* ZnTe₀.₈₁₂₅S₀.₁₈₇₅/Ga₀.₁₈₇₅Al₀.₈₁₂₅Sb heterojunction grown on InAs(001): ML-HSE06 + spin-orbit coupling (remark: this method failed a lab check) valence band step from Al₀.₈₁₂₅Ga₀.₁₈₇₅Sb to ZnS₀.₁₈₇₅Te₀.₈₁₂₅ -0.5 eV
* monoclinic Hf₂Ta₄Al₃C₃ (C2/c, No. 15): ML-r2SCAN Drude plasma energy ħΩ_p 3.3 eV
* triclinic Hf₂Zn₂CoSnAl₂ (P1, No. 1): ML-r2SCAN E_f -0.3 eV/atom
* monoclinic PbIF₇ (P2₁/m, No. 11): ML-r²SCAN0 static k value 13